Surrogate-model predictions for real and hypothetical materials:

Calculations on In2Ag3Ca [C2/m] with ML-r²SCAN yield an interband ε2 (0.75 eV) of 62.
With ML-r²SCAN, we obtain for Co2B2Si [P-3m1] a permittivity at 633 nm (ε2) of 15.5.
Calculations on bismuth (0001) on top of potassium bromide (001) with ML-r2SCAN+rVV10 (remark: this method failed a lab check) yield a contact angle of 111 degrees.
Calculations on MgRb2I3Br [Immm] with ML-r2SCAN shifted to the HSE06 gap + SOC yield an efficiency of an ideal solar cell 0.5 μm thick by direct absorption of 0.3 %.
Calculations on ZrSe2O6 [P2_1/c] with ML-r2SCAN shifted to the HSE06 gap yield a birefringence at 589 nm of 0.118.
With ML-r2SCAN shifted to the HSE06 gap, we obtain for Mn2AlTeO6 [P2_1/c] an onset of direct absorption at 1 per μm of 3.76 eV.
Calculations on AgNi5Fe4 [P4/mmm] with ML-r²SCAN yield a states at Fermi level of 0.65 per eV per atom.
Calculations on IrAg2H2F8 [C2/m] with ML-r²SCAN yield a predicted least direct gap of 0.41 eV.